Surrogate-model predictions for real and hypothetical materials:

Mg2LaNbO6 [R3], La on Mg's site, in the growth that favours it most by ML-r2SCAN with HSE06 band edges (remark: further charges may be stable) → defect formation energy at mid-gap 0.41 eV
Mg₈Bi₇ [P3̄m1, No. 164] by ML-r2SCAN+rVV10 → bulk elastic modulus 40.8 GPa
Rb₃ScCoF₉ [P321, No. 150], (0001) slab, from the bulk band edges by ML-r2SCAN+U → VBM depth below vacuum 7.22 eV
GeO2 [P3221], Ga on Ge's site by an ML model of the study of a defect (r2SCAN, against HSE06's band edges, with one trapped carrier's self-interaction removed) (remark: further charges may be stable) → defect formation enthalpy at mid-gap E_F under the growth conditions most favourable to the defect 1.56 eV
amorphous silicon boron aluminum oxide (Si₀.₈₅B₀.₁Al₀.₀₅O₁.₉₂₅) by ML-r2SCAN+rVV10 (remark: a learned potential made the glass) → Young's modulus 62 GPa
amorphous Se79Al21 oxide by ML-r²SCAN (remark: a learned potential made the glass) → ΔE_f -1.78 eV per atom
Ca₇Al₂₄ZnRu₂Pt₁₄ [P6/mmm, No. 191] by ML-r²SCAN → bulk elastic modulus 120 GPa
PtHfO₄ [P2/m, No. 10] by ML-r²SCAN (remark: without LO-TO splitting) → top zone-centre optical mode 750 cm⁻¹
YSc₂AlCo₄ [I4cm, No. 108] by ML-optB86b-vdW → estimated E_g 0.00 eV
AlAs/GaAs₀.₃₇₅P₀.₆₂₅ interface, strained to InP (001) by ML-HSE06+SOC (remark: this method failed a lab check) → conduction band offset E_c(GaAs₀.₃₇₅P₀.₆₂₅) − E_c(AlAs) -0.15 eV
BL CrGeTe₃ by ML-r2SCAN+rVV10 (remark: this method failed a lab check) → separation energy per unit area 0.286 J/m²
Re-terminated ReB₂ (0001) (rhenium diboride structure) with a W (110) overlayer by ML-r2SCAN+rVV10 (remark: this method failed a lab check) → interface separation energy 6.14 J/m²
CdS (0001)–ZrGa₂ interface by ML-r²SCAN → interface energy per unit area -0.16 J/m²
Mn₆Zn₇ [R3̄m, No. 166], (011̄2) slab by ML-r²SCAN → γ_surf 1.44 J/m²
NaCaH₃ [Pnma, No. 62] by ML-r²SCAN → E_form -0.46 eV per atom
Co₅SiP₂ [P3̄m1, No. 164] by ML-r2SCAN+rVV10 → estimated E_g 0.00 eV
Y2In2N3 [P-3m1] by ML-r²SCAN → estimated E_g 0.00 eV
Fdd2 TiP2S6(110) on P-62m TaN(11-20) by ML-r2SCAN+rVV10 (remark: this method failed a lab check) → work of separation per unit area 0.43 J/m²
Y₂MgMo₂S₉ [Pnma, No. 62] by ML-HSE06 → estimated E_g 1.20 eV
Zr3Au on AlGaAs2(001) by ML-r²SCAN → interface energy per unit area -0.28 J/m²
film of BeTe (110) on Y₂SiO₅ (201̄) by ML-r2SCAN+rVV10 (remark: this method failed a lab check) → work of separation per unit area 0.99 J/m²
Pb₂MoF₈ [Pmna, No. 53] by ML-HSE06 → electronic part of the relative permittivity (ε_el) 2.97
Tl₃Mn₂Cl₇ [I4/mmm, No. 139] by ML-r2SCAN+U → electron band mass 0.73 m₀
HgWO₃ [P3̄1m, No. 162], (0001) slab by ML-r²SCAN → VBM depth below vacuum 5.97 eV
Zr2TiSi4SbSe [Amm2], (010) surface by ML-r²SCAN → γ_surf 0.29 J/m²
Ir₃Au/a-Al₂O₃ interface by ML-r²SCAN (remark: a learned potential made the glass; this method failed a lab check) → effective gate work function φ_m,eff 4.95 eV
Ga₃Zr₈Si₅Te₈ [Pm, No. 6] by ML-r²SCAN → E_form -0.86 eV per atom
amorphous magnesium aluminum tantalum silicon oxide (Mg₀.₄₆Al₀.₃₄Ta₀.₁₅Si₀.₀₅O₁.₄₄₅) by ML-r²SCAN (remark: a learned potential made the glass) → ΔE_f -2.99 eV per atom
OGa3 [Pm-3m], (111) surface by ML-RPBE → RPBE adsorption energy of OH 0.01 eV
amorphous Fe-Co-P alloy (42 at.% Co and 10 at.% P, balance Fe) by ML-r²SCAN (remark: a learned potential made the glass) → energy of formation -0.03 eV per atom
a-Bi-Se-S (37 at.% Se and 24 at.% S, balance Bi) by ML-r2SCAN with HSE06's shift (remark: a learned potential made the glass; this method failed a lab check) → estimated Tauc gap 1.48 eV
a-Se-Sn-Pb (18 at.% Sn and 12 at.% Pb, balance Se) by ML-r2SCAN+rVV10 (remark: a learned potential made the glass) → Young's modulus 20.2 GPa